{"compound": "GaAg2Ge", "space_group": "P4/nmm", "method": "ML-DFT (r2SCAN)", "heat of formation [eV atom⁻¹]": 0.1}